Estimated by a model fitted to DFT

{"compound": "4H-SiC", "system": "nearest-neighbor pair of a C_i interstitial and tin substituting for silicon", "method": "ML-HSE06", "remark": "shallow levels aren't counted", "location of ε(+1/0) above the valence band edge [eV]": 1.65}
{"compound": "quartz-type GeO2", "system": "interstitial Cr atom carrying total charge +1", "method": "ML-HSE06", "rate-limiting migration barrier [eV]": 0.34}
{"compound": "fluorite-type NiSi2", "system": "Li_Si–V_Si pair", "method": "ML-predicted r2SCAN", "kinetic barrier to long-range diffusion [eV]": 1.73}
{"compound": "GaP", "space_group": "F-43m", "system": "vanadium migration by the interstitial mechanism, zinc-blende, charge +1", "method": "ML-r2SCAN meta-GGA", "migration barrier [eV]": 0.99}
{"compound": "GaN", "space_group": "P63mc", "system": "vacancy-assisted I on N sites (with V_N) with charge +3, wurtzite", "method": "estimated r2SCAN", "migration energy [eV]": 3.99}
{"compound": "zinc-blende GaAs", "system": "Ga_As-La_Ga pair", "method": "surrogate HSE06", "stabilization energy of the pair in Ga_As(-1) + La_Ga(0) → Ga_As–La_Ga(-1) [eV]": 0.21}
{"compound": "SiGe, ordered as zinc blende (the real alloy is random)", "system": "vacancy left by a missing Ge atom adjacent to a single Bi atom replacing Ge", "method": "ML-predicted HSE06", "neutral-state association energy [eV]": 1.38}
{"compound": "monoclinic ZrO2", "system": "first-neighbour pair formed by F substituting for O and substitutional W on the Zr site", "method": "ML-estimated HSE06", "neutral binding energy [eV]": 0.59}
{"compound": "diamond", "system": "Mn_C-N_C pair", "method": "ML-estimated HSE06", "remark": "shallow levels aren't counted", "transition level above valence band (0/-1) [eV]": 4.61}
{"compound": "crystalline InGaZnO4, with Ga and Zn ordered in rows", "system": "substitutional Re on the Zn site directly beside one F atom in an interstitial position", "method": "ML-HSE06", "binding energy of the pair in charge state +3 [eV]": 1.51}
{"compound": "HfO2", "space_group": "Pca21", "system": "N_i in charge state +1, polar orthorhombic", "method": "ML-r2SCAN", "migration barrier [eV]": 1.12}
{"compound": "α-Al2O3", "system": "B on Al's site next to K on Al's site", "method": "ML-HSE06", "remark": "shallow levels aren't counted", "ε(-2/-4) above the valence band maximum [eV]": 8.09}
{"compound": "LaAlO3", "space_group": "R-3c", "system": "Sb in interstitial configuration [+3], rhombohedral", "method": "estimated HSE06", "migration barrier [eV]": 1.82}
{"compound": "germanium", "system": "nearest-neighbor pair of a Na_i interstitial and antimony substituting for germanium", "method": "ML-estimated HSE06", "binding energy associated with Sb_Ge(+1) + Na_i(+1) + 2 e⁻ → Sb_Ge–Na_i(0) [eV]": -0.03}
{"compound": "α-quartz SiO2", "system": "substitutional Ge on the Si site and Re occupying one Si site on neighbouring sites", "method": "ML-predicted HSE06", "binding energy (positive if they attract) (Ge_Si(0) + Re_Si(0) → Ge_Si–Re_Si(0)) [eV]": 0.13}
{"compound": "monoclinic Ga2O3", "system": "nearest-neighbor pair of a Si atom occupying a Ga site and As at an O site", "method": "surrogate HSE06", "fixed-charge binding energy (q = +4) [eV]": -1.22}